Estimates for ideal, clean interfaces

body-centered cubic V (110) grown on calcium ferrite-type SrIn2O4 (100); ML-estimated r2SCAN+rVV10 (remark: this method failed a lab check: work of separation); ideal work of separation 4.3 J/m²
Ru(0001) on Ta2Si(101) (CuAl2 structure); ML-estimated r2SCAN+rVV10 (remark: this method has passed no lab check, and failed one on pairs that react); ideal work of separation 5.1 J/m²
P63/mmc Ti2AlN(0001) on P21/c ZnAs2(100); ML-estimated r2SCAN+rVV10 (remark: this method failed a lab check: work of separation); ideal work of separation 2.4 J/m²
P-3m1 TiTe2(0001) on P6322 Ni3N(0001); ML-estimated r2SCAN+rVV10; ideal work of separation 1.7 J/m²
tetragonal Y2BiO2 (103) grown on rhombohedral CuAlO2 (01-12); ML-estimated r2SCAN+rVV10 (remark: this method failed a lab check: work of separation); ideal work of separation 1 J/m²
cubic CoSi2 (110) grown on orthorhombic RbO (011); ML-estimated r2SCAN+rVV10 (remark: this method failed a lab check: work of separation); ideal work of separation 0.7 J/m²
Fm-3m AgCl(100) on Fm-3m Na2S(111); ML-estimated r2SCAN+rVV10; ideal work of separation 0.6 J/m²
TiSi2 (111) [Fddd] grown on mullite-type Bi2Al4O9 (010); ML-estimated r2SCAN+rVV10 (remark: this method failed a lab check: work of separation); ideal work of separation 0.7 J/m²